# Learned estimates of DFT results for known or invented materials

| Crystal | Symmetry | Case | Functional | Remark | Result |
|---|---|---|---|---|---|
| amorphous Lu61Bi27Hf12 oxide | - | - | ML-r2SCAN+rVV10 | a learned potential made the glass | mass density (ρ) 9.16 g/cm³ |
| RbYHgTe₃ | Cmcm | - | ML-HSE06 hybrid DFT | - | predicted band-gap energy 1.62 eV |
| KSrDyWO₆ | F4̄3m | absolute temperature 300 K | ML-r2SCAN+rVV10 | - | lattice thermal conductivity without isotope scattering 2.42 W/mK |
| SrRh₂Ge₄ | Pm | neutral germanium vacancy (V(Ge)), germanium chemical potential at its upper limit | ML-r2SCAN meta-GGA | - | formation enthalpy 1.26 eV |
| Hf | P63/mmc | dilute La solute | ML-r2SCAN meta-GGA | - | solution energy relative to the elemental solute 1.15 eV |
| amorphous Sb23Ag24Te53 | - | - | ML-r2SCAN+rVV10 | a learned potential made the glass | mass density (ρ) 6.63 g/cm³ |
| ScHfCu2 | P21/m | (010) surface | ML-r2SCAN meta-GGA | - | E_vac − E_F 3.90 eV |
| BaCa₂Y₆O₁₂ | P6̄ | - | ML-r2SCAN meta-GGA | - | direction-averaged phonon thermal conductivity of the isotopically pure crystal at 300 K from the Boltzmann transport equation with r2SCAN 3.15 W/mK |
| monolayer WSi2N4 on Au(111) | - | - | ML-r2SCAN+rVV10 | - | W_ad (unrelaxed) 0.49 J m-2 |
| Al2Zn3In3Cu4 | P-4m2 | - | ML-r2SCAN meta-GGA | - | ΔE_f -0.06 eV atom⁻¹ |
| ZnHg₂Se₃ | Cm | indium replacing mercury (In(Hg)) | ML-r2SCAN with HSE06 band edges | further charges may be stable | trap level E_t − E_v (0/−) 0.97 eV |
| CsNa₂Cu₃P₂ | R3̄m | (011̄8) slab, from the bulk band edges | ML-HSE06 hybrid DFT | - | E_vac − E_VBM 3.28 eV |
| Re (0001)/1L GeSe | - | - | ML-r2SCAN+rVV10 with HSE06 band edges | this method failed a lab check | electron injection barrier 0.90 eV |
| RhRuSbO₆ | P4₂nm | - | ML-r2SCAN, quasi-harmonic to first order | - | r²SCAN orientation-averaged coefficient of linear thermal expansion at 300 K 3.9 ×10⁻⁶ K⁻¹ |
| interface of NaSbO₃ with LaAlO₃, strained to SrTiO₃ (001) | - | - | an ML model of a dielectric-dependent hybrid+SOC | this method failed a lab check | VBM of NaSbO₃ relative to LaAlO₃ -0.83 eV |
| amorphous Y₀.₅₁Si₀.₃₆La₀.₁₃O₁.₂₈₅N₀.₂₆₃ | - | - | ML-r2SCAN meta-GGA | a learned potential made the glass | predicted electronic band gap taking tail states into account 3.53 eV |
| Ca3PbSe4 | Pmmm | (212) surface, from the bulk band edges | ML-r2SCAN+rVV10 | - | E_vac − E_VBM 4.57 eV |
| AgCN₂H₃ homobilayer | - | - | ML-r2SCAN+rVV10 | this method failed a lab check | separation work 0.357 J m-2 |
| Cu | Fm-3m | dilute Ir solute | ML-r2SCAN meta-GGA | - | solution energy relative to the elemental solute 0.34 eV |
| amorphous Ge₁₄As₂₄Te₆₂ | - | - | ML-r2SCAN+D3 | a learned potential made the glass | formation energy 0.10 eV atom⁻¹ |
| Pb₂ZrO₄ | P4₂/mbc | - | ML-r2SCANh | - | ε_s 17.7 |
| La₂NiRu₃ | R3̄m | - | ML-r2SCAN meta-GGA | - | Drude plasma energy ħΩ_p 3.67 eV |
| TaNi₂Ga deposited on N-terminated diamond (111) | - | - | ML-r2SCAN meta-GGA | - | specific interfacial energy 4.64 J m-2 |
| SrPbMo₂O₈ | I4̄m2 | absolute temperature 300 K | ML-r2SCAN meta-GGA | - | lattice thermal conductivity without isotope scattering 1.41 W/mK |